Values estimated by a neural network for possibly hypothetical materials (not simulated directly)

ML-r²SCAN run on Ba2NbN3 (space group No. 108), at 300 K finished: lattice thermal conductivity κl in the absence of isotopic disorder = 2.5 W m-1 K-1
ML-r²SCAN run on Sc3Ga5SiO14 (space group No. 11), at 300 K finished: lattice thermal conductivity κl in the absence of isotopic disorder = 7 W m-1 K-1
ML-r²SCAN run on Fr3WH7 (space group No. 42), temperature: 300 finished: isotropic average of the lattice thermal conductivity tensor at 300 K without isotopic disorder (phonon Boltzmann equation, r2SCAN meta-GGA) = 1.3 W m-1 K-1
ML-r²SCAN run on Er2SiO5 (space group P21/c), at 300 K finished: lattice thermal conductivity κl in the absence of isotopic disorder = 3.0 W m-1 K-1
ML-r²SCAN run on ordered In1.5Ga0.5S3 (space group No. 141), at 300 K finished: lattice thermal conductivity κl in the absence of isotopic disorder = 2.5 W m-1 K-1
ML-r²SCAN run on SrPt2S3 (space group No. 92), at 300 K finished: lattice thermal conductivity κl in the absence of isotopic disorder = 1.6 W m-1 K-1
ML-r²SCAN run on Cd4Ti3O10 (space group No. 139) finished: isotropic average of the lattice thermal conductivity tensor at 300 K without isotopic disorder (phonon Boltzmann equation, r2SCAN meta-GGA) = 2.4 W m-1 K-1
ML-r²SCAN+U run on NiSc2GeO6 (space group No. 15), at 300 K finished: lattice thermal conductivity κl in the absence of isotopic disorder = 10 W m-1 K-1